Estimated by a model fitted to DFT

## monoclinic HfO2, Na substituting for Hf paired with a K interstitial
surrogate HSE06 results
stabilization energy of the pair in Na_Hf(0) + K_i(+1) → Na_Hf–K_i(+1): 0.71 eV

## hexagonal La2O3, nearest-neighbour configuration of Te substituting for O and Mg on the La sublattice
surrogate HSE06 results
remark: shallow levels aren't counted
transition level above valence band (+3/+1): 1.49 eV

## zircon, ZrSiO4, La-on-Si substitution paired with Cl at a site normally held by O at nearest-neighbour distance
surrogate HSE06 results
remark: shallow levels aren't counted
distance of the 0/-2 level below the conduction band: 0.49 eV

## alpha-Al2O3 [R-3c], complex of silicon at an aluminum site and interstitial copper
surrogate HSE06 results
binding energy for Si_Al(+1) + Cu_i(+2) → Si_Al–Cu_i(+3): -0.68 eV

## InGaZnO4 [P2/m], vacancy of Ga next to a vacancy of Ga, an ordered alloy
surrogate HSE06 results
reaction energy gain for v_Ga(-3) + v_Ga(-2) → v_Ga–v_Ga(-5): -1.28 eV

## diamond, +2 state of Mn_C with a neighbouring V_C
surrogate r2SCAN results
diffusion barrier: 8.2 eV

## β-Ga2O3, Lu on the Ga site next to N in place of one O atom
ML-estimated HSE06 results
binding energy (positive if they attract) (between neutral defects): -0.43 eV

## sphalerite (ZnS), Sn-on-Zn substitution in the first coordination shell of B on the Zn sublattice
ML-HSE06 results
binding energy for E_F pinned at mid-gap: 0.01 eV

## wurtzite AlN, complex of a C_i interstitial and interstitial H
ML-estimated HSE06 results
remark: shallow levels aren't counted
transition level below conduction band (-1/-3): 0.57 eV

## rutile GeO2 [P42/mnm], complex of a Si_Ge substitution and Y in place of one Ge atom
estimated HSE06 results
remark: shallow levels aren't counted
transition level for +1/0 relative to the VBM: 0.32 eV

## diamond cubic Si [Fd-3m], one Co atom in an interstitial position and Au at a site normally held by Si on neighbouring sites
estimated HSE06 results
pair binding energy for a Fermi level at the conduction band's bottom: 1.36 eV

## α-GaN, La substituting for Ga as a nearest neighbour of the Mg-on-Ga substitution
estimated HSE06 results
charge-conserving binding energy for La_Ga(+1) + Mg_Ga(-1) → La_Ga–Mg_Ga(0): 0.65 eV

## SiGe, ordered as zinc blende (the real alloy is random), Ga_Si-Mn_Si pair
surrogate HSE06 results
remark: shallow levels aren't counted
-1/-2 charge-state transition energy above the VBM: 0.92 eV

## ZnTe [F-43m], N_Te-O_i pair
ML-predicted HSE06 results
binding energy for all-neutral constituents: 0.98 eV

## monoclinic ZrO2, Sn substituting for Zr next to a W atom occupying a Zr site
ML-predicted HSE06 results
binding energy with the Fermi level at mid-gap: 0.26 eV

## 3C-SiC, Zn_Si-K_i complex
surrogate HSE06 results
binding energy (positive if they attract) (Zn_Si(0) + K_i(+1) → Zn_Si–K_i(+1)): 0.47 eV